{"compound": "YZnSb", "space_group": "F-43m", "system": "Sb vacancy", "method": "ML-r2SCAN with HSE06 band edges", "remark": "further charges may be stable", "donor ionization energy (+/0) [eV]": 0.10}
{"compound": "Ca6MgZn2", "space_group": "Immm, #71", "method": "ML-DFT (r2SCAN)", "ρλ [×10⁻¹⁶ Ω m²]": 24.6}
{"compound": "Rb2C3O3N3H", "space_group": "Cmcm", "method": "ML-DFT (r2SCAN)", "electron effective mass along c [m0]": 4.2}
{"compound": "MgRuSn4", "space_group": "I4/mcm", "method": "ML-DFT (r2SCAN)", "L*": 79.5}
{"compound": "Os2NiAl3", "space_group": "P-3m1", "method": "ML-DFT (r2SCAN)", "energy gain of the FM state over the most stable alternative spin configuration [meV per magnetic atom]": 0}
{"compound": "AlBa3Sn3", "space_group": "C2/m, #12", "method": "ML-DFT (r2SCAN)", "elastic stiffness constant C33 [GPa]": 59}
{"compound": "CuMgRbSe2", "space_group": "Cmme, #67", "method": "ML-r2SCAN+rVV10 shifted to the HSE06 gap", "refractive index at 589 nm": 2.23}
{"compound": "amorphous Al52Co33Si15 oxide", "method": "ML-r2SCAN+rVV10", "remark": "a learned potential made the glass", "mean bond length ⟨d⟩ [Å]": 1.824}
{"compound": "LaS2Th", "space_group": "C2/c, #15", "method": "ML-DFT (r2SCAN)", "imaginary part of the dielectric constant at a wavelength of 633 nm": 4.2}
{"compound": "AgAuBa4Se2", "space_group": "Cmcm, #63", "method": "ML-r2SCAN+rVV10", "optical absorption per unit volume of a small spherical particle in water between 400 and 700 nm [μm²/μm³]": 16.4}
{"compound": "MnRu2Si2Ti", "space_group": "Cmcm, #63", "method": "ML-DFT (r2SCAN)", "absolute spin polarisation at the Fermi level [%]": 0.0}
{"compound": "Pt3Ga2As", "space_group": "Cmcm", "method": "ML-DFT (r2SCAN)", "average elastic wave velocity v_m [km s⁻¹]": 2.02}